Task: estimate the ML-r2SCAN+D4 result for the (01-13) surface of LaGd2N2 (P-3m1, No. 164).
Answer: surface energy σ 0.98 J m⁻²

Task: estimate the ML-r²SCAN result for the (100) surface of HfAg3 (I4/mmm, No. 139).
Answer: surface energy σ 1.40 J m⁻²

Q: What does ML-r²SCAN give for the (211) surface of Ti3Cu8SbSi4 (Pm-3m, No. 221)?
A: The surface energy σ is 1.11 J m⁻².

Task: estimate the ML-r²SCAN result for the (100) surface of Ni3FeO4 (Pm-3m).
Answer: surface energy σ 0.94 J m⁻²